Rough figures, taken from calculations and perturbed at random.

The table lists the approximate r²SCAN+rVV10 interfacial work of separation for P21/c Ba3As14(010) on I-42d AgAlSe2(110) as about 0.24 J m-2.
The approximate r²SCAN per-defect segregation energy for a Σ5(310) grain boundary in Cu with S in hole 2 is about -1.07 eV.
Checked the approximate r²SCAN (VASP, relaxed) energy change on segregation from the bulk for the In-for-Si substitution in layer 2 of a-Hf0.50Si0.50/Si interface sample 3 (site 4, NN: 2 Hf + 4 Si) and got -1.77 eV.
The approximate r²SCAN prediction for the change in the band discontinuities ΔEv and ΔEc (In0.5Al0.5P minus In0.5Ga0.5P) of B substituting for Al, Ga or In at the In0.5Al0.5P/In0.5Ga0.5P(001) interface (1.55×10¹⁴ cm⁻²) is about -0.02 eV.
For O migration by the interstitial mechanism in MoS2 (P63/mmc, bulk 2H, charge 0), approximate HSE gives the ΔEm for migration in the (0 0 1) plane as about 1.6 eV.
Density functional theory with approximate r²SCAN+rVV10 with HSE06 band edges puts the Ec(HfS3) - Ec(WSSe) for a vertical HfS3/WSSe heterostructure of monolayers at about -1.3 eV.
In this work, the complex binding energy (Ba_Hf′′ + Zr_Hf× -> (Ba_Hf-Zr_Hf)′′, positive if bound) for the (Zr_Hf–Ba_Hf) defect complex in monoclinic hafnium dioxide at the approximate r²SCAN level is about -0.1 eV.
Next is AlP/GaAs0.125P0.875 on GaAs0.125P0.875(001), where approximate HSE06 with spin–orbit coupling puts the Ec(GaAs0.125P0.875) - Ec(AlP) at 0.6 eV.
According to approximate HSE, the (+/0) donor level above the valence band for Ca on Al's site next to interstitial H in α-Al2O3 (R-3c) equals about 0.29 eV.
Entry for the sodium interstitial defect at the interface formed by Si0.5Ge0.5 on the (111) face of silicon (1.95×10¹⁴ cm⁻²) (remark: the alloy is an ordered stand-in): approximate r²SCAN segregation energy E_seg from the Si0.5Ge0.5 interior = about 0.0 eV.
In this work, the complex binding energy (Al_Zr′ + Ge_Zr× -> (Al_Zr-Ge_Zr)′, positive if bound) for Al on Zr's site next to Ge on Zr's site in monoclinic ZrO2 (P21/c) at the approximate PBE0 level is 0.13 eV.
Approximate r²SCAN | As interstitial migration in bulk 2H-tungsten(IV) selenide (P63/mmc, hexagonal, charge state +1, unpaired electrons: 2) (remark: r2SCAN's barrier changed by -0.17 eV from the smaller supercell to the larger, so it may not be converged in the cell's size) | ΔEm for migration in the (0 0 1) plane | 0.55 eV
Density functional theory with approximate HSE puts the complex binding energy (Fermi level at the valence band maximum, positive if bound) for the (v_Cu–Na_Cu) defect complex in dicopper oxide (Pn-3m, cubic) (remark: the host may rearrange around v_Cu(0)) at 0.51 eV.
Result for the Cd0.75Mg0.25S0.9375Te0.0625/Hg0.6875Mg0.3125S0.6875Se0.3125 heterojunction on InP(001), approximate HSE06 with spin–orbit coupling level, Ec(Hg0.6875Mg0.3125S0.6875Se0.3125) - Ec(Cd0.75Mg0.25S0.9375Te0.0625): -0.87 eV.
